Machine-learning estimates, not calculations

Compound & Symmetry & System & Theory & Result \\
\hline
low quartz (SiO2) & - & Cd_Si-Na_Si pair & ML-predicted HSE06 & binding energy (Fermi level at the conduction band's bottom) -2.57 eV \\
HfO2 & Pca21 & nearest-neighbor pair of Ca replacing a Hf atom and an Ag_Hf substitution & ML-estimated HSE06 & binding energy (positive if they attract) (Fermi level at the host's own trapped hole's level) 0.61 eV \\
2H-AlN & - & N at an Al site next to a Cr interstitial & estimated HSE06 & fixed-charge binding energy for N_Al(0) + Cr_i(+1) → N_Al–Cr_i(+1) 3.17 eV \\
wurtzite ZnO & P63mc & nearest-neighbour pair of B occupying one Zn site and Si substituting for Zn & ML-estimated HSE06 & binding energy evaluated at the valence band's top -0.72 eV \\
α-Al2O3 & R-3c & interstitial F and the Mn interstitial on neighbouring sites & surrogate HSE06 & fixed-charge binding energy (q = 0) 0.9 eV \\
4H-SiC & - & La on the C sublattice with one C atom in place of a host Si atom as its nearest neighbour & ML-HSE06 & binding energy at E_F = the conduction band's bottom 2.2 eV \\
HfZrO4 & Pc & nearest-neighbour pair of a single Te atom replacing O and an interstitial Li atom, an ordered alloy & ML-HSE06 & fixed-charge binding energy (q = +7) -0.53 eV \\
diamond cubic Si & Fd-3m & Au on Si's site next to interstitial Co & ML-HSE06 & charge-conserving binding energy for Au_Si(-1) + Co_i(+1) → Au_Si–Co_i(0) 1.04 eV \\
germanium & - & complex of As at a Ge site and Zn substituting for Ge & surrogate HSE06 & binding energy (positive if they attract) (As_Ge(+1) + Zn_Ge(-2) → As_Ge–Zn_Ge(-1)) 0.87 eV \\
wurtzite GaN & - & aluminum replacing a gallium atom paired with a manganese atom at an interstitial site & ML-estimated HSE06 & pair binding energy at total charge +3 0.03 eV \\
zinc-blende GaAs & - & Cd at a Ga site paired with a Li interstitial & surrogate HSE06 & binding energy of the 0 complex 0.42 eV \\
hexagonal GeO2 & - & one B atom in place of a host Ge atom and a single Ni interstitial side by side & estimated HSE06 & neutral complex dissociation energy 2.85 eV \\